Approximate values from a learned model for materials that may not exist:

formula, space group, theory, reflectance (633 nm) [%]
Cu₃NiPd₃, R-3, ML-r²SCAN, 66.9
Al₆Ge₂Pt₃SbSi₃, I4mm, ML-r²SCAN, 45.4
Zr2Te3, P21/m, ML-r2SCAN+rVV10, 34.5
CuGa, Pm-3m, ML-r²SCAN, 80.7
Pd₃TaTi₂, P4/mmm, ML-r²SCAN, 62.7
Ba₃Ge₄Zn₄, I-43m, ML-r²SCAN, 54.0
Ga₁₃Mg₁₀Y₃, I4/mmm, ML-r²SCAN, 68.9
CdLa₂Ni₄Sn₃, P-4m2, ML-r²SCAN, 51.0
Pt₃Sc₄Zn₂, C2/m, ML-r²SCAN, 54.5
La6Sn2SbSe3, C2/m, ML-r2SCAN+rVV10, 32.7
Al14ZnGa, P4/mmm, ML-r²SCAN, 89.3
Cu₂Si, P-62m, ML-r²SCAN, 61.3